Rough figures, taken from calculations and perturbed at random.

Applied to interfacial As-site Bi in the Al₀.₂₅Ga₀.₇₅As/GaAs(001) heterostructure (0.78×10¹⁴ per cm²), approximate r2SCAN meta-GGA gives the segregation energy from bulk Al₀.₂₅Ga₀.₇₅As as -0.19 eV.
This section concerns diffusion of the B_Ga-V_Ga complex in wurtzite gallium mononitride (3- charge state), whose peak energy of the highest guest-atom jump in approximate HSE06 hybrid DFT is 1.9 eV.
Approximate r2SCAN meta-GGA | diffusion of the S_N-V_N complex in orthorhombic disilicon dinitride oxide (2+ charge state) (remark: At the highest saddle the closed shell isn't the lowest electronic state) | peak energy of the highest guest-atom jump | about 3.78 eV
For a Zn₀.₀₆₂₅Mg₀.₉₃₇₅S₀.₅₆₂₅Se₀.₄₃₇₅/ZnCdSe (Zn fraction 0.5) heterostructure, coherently strained to (001)-oriented InP, we find the approximate HSE06 with spin–orbit coupling valence band offset (first layer relative to the second layer) to be -0.89 eV.
If you need the binding energy for n-type limit, E_F = E_c (> 0 is attractive) for Al on Ga's site next to Hf on Ga's site in beta-Ga2O3 (C2/m), approximate HSE06 hybrid DFT gives about -0.3 eV.
